CoAlSc2GaO7 (#51) was studied in ML-r2SCAN+U, where its enthalpy of formation equals -3.00 eV/atom.
Nb on W's site in WTe2 (P63/mmc) was studied in ML-r2SCAN+rVV10 with HSE06 band edges (remark: further charges may be stable), where its (0/-) thermodynamic transition level above the valence band edge equals 0.14 eV.
Within ML-PBEsol, RbAsS2 (#14) is found to have a bulk modulus B of 14.4 GPa.
Within ML-r2SCAN, MgTiN2 (P-3m1) is found to have an elastic shear modulus of 157 GPa.
Cs9YSc4Rh5Au3 (Pm) was studied in ML-r2SCAN, where its plasma frequency ω_p equals 1.68 eV.
Within an ML model of the study of a defect (r2SCAN, against HSE06's band edges), a Tb dopant on an In site in In2AlP3 (#119) (remark: further charges may be stable) is found to have an E_form (mid-gap Fermi level, growth conditions favoring the defect) of 1.83 eV.
Within ML-r2SCAN+rVV10 with HSE06 band edges, SnO2(110) with a BiGaO3(010) overlayer is found to have a VBO (film relative to the substrate) of 2.39 eV.
Within ML-r2SCAN, Ba4GeN4 (P21/c) is found to have a m_h* of 2.81 m₀.
Mn vacancy migration in MnTiO3 (#2) (ion charge: 2, path: the easiest) was studied in ML-r2SCAN+U on a learned potential's paths, where its diffusion barrier equals 0.96 eV.
the AlGaSb (Al fraction 0.875)/AlGaAs (Al fraction 0.5625) interface, pseudomorphic on InAs(001) was studied in ML-HSE06+SOC (remark: this method failed a lab check), where its CBO (second layer relative to the first layer) equals -0.61 eV.
Within ML-r2SCAN, InGe3N5 (#9) is found to have an estimated band gap E_g of 1.82 eV.
La6Si2K (P42/mnm) was studied in ML-r2SCAN, where its enthalpy of formation equals -0.31 eV/atom.
Within ML-r2SCAN+rVV10, Si16.5Al15.4Zr3.9O64.1 glass (remark: a learned potential made the glass) is found to have a Young modulus of 94 GPa.
Within ML-r2SCAN+U, NiV5(CoO4)6 (#1) is found to have an enthalpy of formation of -1.63 eV/atom.
Within ML-r2SCAN, Y6Rh5Zn (Cmmm) is found to have a bulk modulus B of 106 GPa.
Within ML-r2SCAN, Mg2Pd4Ir3 (#12) is found to have a plasma frequency ω_p of 3.45 eV.
Within ML-r2SCAN, a neutral Ti vacancy defect in Sr3Ti6Se10O5 (#161) (Ti-rich limit) is found to have an E_form of 6.41 eV.
Within ML-r2SCAN with HSE06 band edges, a La dopant on a Hf site in tetragonal HfO2 (Δμ at the growth limit of lowest defect ΔH_f) (remark: further charges may be stable) is found to have a formation energy with the Fermi level at midgap of 0.57 eV.
Within ML-r2SCAN, the (100) Y3Rh3Ga8 surface (#71) is found to have a surface energy σ of 1.40 J m-2.
LaSc5Al4 (#12) was studied in ML-r2SCAN, where its plasma frequency ω_p equals 2.17 eV.
amorphous Te66Al34 oxide was studied in ML-r2SCAN (remark: a learned potential made the glass), where its zero-frequency dielectric constant equals 14.2.
Within ML-r2SCAN, Nb4ZnAs2P2 (#82) is found to have an enthalpy of formation of -0.72 eV/atom.
CaAl2SiO6 (#15) was studied in ML-r2SCAN+rVV10, where its conduction-band effective mass equals 0.47 m₀.
Within ML-HSE06, Ca2Ti3O8 (#35) is found to have a clamped-ion dielectric permittivity ε(∞) of 4.45.